compound & space group & theory & linear pressure coefficient of E$_g$ [meV/GPa] \\
\hline
BaNb2O6 & Fd-3m & ML-r²SCAN & 18 \\
RbGaP$_2$ & #4 & ML-r²SCAN & 40 \\